Estimates from a network trained on simulations for materials that may not exist (not first-principles results)

When orthorhombic Ba₂YGaS₅ [Cmc2₁, orthorhombic] is calculated with ML-r2SCAN+rVV10 shifted to the HSE06 gap, the onset of direct absorption at 1 per μm is 2.81 eV.
When triclinic Ba₂Sr₃W₅Se₁₂S₈ [P1̄, triclinic] is calculated with ML-DFT (r2SCAN), the hole density of states mass is 2.26 m_e.
We ran ML-HSE06+SOC on Hg0.125Zn0.875S0.3125Se0.6875/Zn0.4375Cd0.5625S on ZnSe(001) and found that its predicted second layer's gap is 2.50 eV.
When rhombohedral Y₂AsS₂ [R3̄m, rhombohedral] is calculated with ML-r2SCAN+rVV10, the bulk over shear modulus is 2.75.
We ran ML-DFT (r2SCAN) on rhombohedral Cd₃BeO₄ [R3̄m, rhombohedral] and found that its electron polaron binding is 59 meV.
We ran ML-DFT (r2SCAN) on monoclinic zirconium oxide phosphate [C2/m, monoclinic] and found that its distance to the next conduction band is 0.10 eV.
When rhombohedral Ca₂Sc₁₆Zn₂Mo₂N₁₇ [R3̄, rhombohedral] is calculated with ML-DFT (r2SCAN), the interband ε2 (1 eV) is 25.6.
When orthorhombic Y₃MnGaSe₇ [Fmmm, orthorhombic] is calculated with ML-DFT (r2SCAN), the hole mass (along c) is 2.18 m_e.